ML-r²SCAN+rVV10 and r²SCAN gives MgAl2F8 in C2/c an electron polaron binding of 244 meV.
ML-r²SCAN+rVV10 and r²SCAN predicts that Ba3P4 in Fdd2, orthorhombic has an electron polaron binding of 26 meV.
ML-r²SCAN predicts that zircon terbium vanadate has an electron polaron binding of 174 meV.
ML-r²SCAN predicts that NaSnPO4 in Pnma, orthorhombic has an electron polaron binding of 197 meV.
ML-r²SCAN gives Rb2NaBeNbSe2O3 in P-1, triclinic an electron polaron binding of 169 meV.
ML-r²SCAN+rVV10 and r²SCAN predicts that AgMg2GaS4 in I-42m, tetragonal has an electron polaron binding of 29 meV.
ML-r²SCAN predicts that Zn2YSbO6 in R3 has an electron polaron binding of 109 meV.
ML-r²SCAN gives Ca2In2O5 in R3m, rhombohedral an electron polaron binding of 93 meV.
ML-r²SCAN gives SbO(AsO4) in P212121, orthorhombic an electron polaron binding of 125 meV.
ML-r²SCAN+rVV10 and r²SCAN predicts that TmBiTe3 in R3m has an electron polaron binding of 13 meV.
ML-r²SCAN predicts that Ba3In2WO9 in P-3m1, trigonal has an electron polaron binding of 264 meV.
ML-r²SCAN+rVV10 and r²SCAN predicts that PrH2Br in R-3m, rhombohedral has an electron polaron binding of 107 meV.